# Estimates from a network trained on simulations for possibly hypothetical materials (not simulated directly)

formula & symmetry & method & plasma energy [eV] \\
\hline
Al$_{9}$Ni$_{3}$Ti & No. 155 & ML-r²SCAN & 2.9 \\
RuSc$_{2}$B$_{6}$ & No. 55 & ML-r²SCAN & 1.8 \\
Hf6FeSn2 & P-62m & ML-r²SCAN & 3.3 \\
Au$_{3}$Pd$_{6}$In$_{2}$Zn$_{3}$ & No. 166 & ML-r²SCAN & 6.3 \\